A fitted model's guesses for possibly hypothetical materials.

formula, symmetry, theory, result
CuInNbF6, P312, ML-r2SCAN+U and HSE06, clamped-ion dielectric permittivity ε(∞) 2.71
Na2BiSbSe4, P6322, ML-HSE06, clamped-ion dielectric permittivity ε(∞) 9.8
KMnSbF6, P-3, ML-PBEsol+U, clamped-ion dielectric permittivity ε(∞) 2.58
Cs2Ag2Sn2Br3F9, P-1, ML-r2SCAN and r2SCAN+rVV10, clamped-ion dielectric permittivity ε(∞) 2.70
Ba2P3, P21/c, ML-r2SCAN and r2SCAN+rVV10, clamped-ion dielectric permittivity ε(∞) 9.1
magnesium pyrovanadate (Mg2V2O7), Ima2, ML-r²SCAN, high-frequency dielectric constant ε∞ (r2SCAN) 4.54
Lu17Al6TcO36, P1, ML-HSE06, clamped-ion dielectric permittivity ε(∞) 3.71
V2Cr3O14, P1, ML-r²SCAN, high-frequency dielectric constant ε∞ (r2SCAN) 4.75
LaAcBe2O5, Cc, ML-HSE06, clamped-ion dielectric permittivity ε(∞) 3.95
Sr5Ti3O13, P63/m, ML-HSE06, clamped-ion dielectric permittivity ε(∞) 3.35
GdCl4, C2/m, ML-HSE06, clamped-ion dielectric permittivity ε(∞) 2.91
CaY2Se4, Pnma, ML-HSE06, clamped-ion dielectric permittivity ε(∞) 6.08
CdGaAsS, R3m, ML-r²SCAN, clamped-ion dielectric permittivity ε(∞) 8.4
Zn2GeI6, R-3m, ML-r²SCAN, high-frequency dielectric constant ε∞ (r2SCAN) 5.32
Lu2ZrTe3O2, P-1, ML-r²SCAN, high-frequency dielectric constant ε∞ (r2SCAN) 9.1
Cu2Hg3Ga2S2Br6, P-1, ML-r²SCAN, high-frequency dielectric constant ε∞ (r2SCAN) 4.84
Al5SnAs3Te, Cm, ML-HSE06, clamped-ion dielectric permittivity ε(∞) 9.1
GaO2, I4/mmm, ML-r²SCAN, high-frequency dielectric constant ε∞ (r2SCAN) 3.97
Sc2Te5O13, P-1, ML-r²SCAN, high-frequency dielectric constant ε∞ (r2SCAN) 4.61
AgAuFe2O4, P-6m2, ML-r²SCAN, clamped-ion dielectric permittivity ε(∞) 9.2
CaHgP2O7, Pm, ML-r²SCAN, clamped-ion dielectric permittivity ε(∞) 3.03
Mn2NbV3O12, Pm, ML-HSE06, clamped-ion dielectric permittivity ε(∞) 5.03
BaLiP, P63/mmc, ML-HSE06, clamped-ion dielectric permittivity ε(∞) 7.29
Sr4BiAsSe, I4mm, ML-HSE06, clamped-ion dielectric permittivity ε(∞) 7.41